These calculated values have been blurred a little, so none is exact

baddeleyite-type hafnium dioxide, lutetium–nitrogen defect pair (Lu(Hf)–N(O)); approximate HSE06 (remark: the host may rearrange around Lu_Hf–N_O(+4); N_O(+5) may not be converged); binding energy (positive if they attract) (Lu_Hf(-1) + N_O(+5) → Lu_Hf–N_O(+4)) 1.32 eV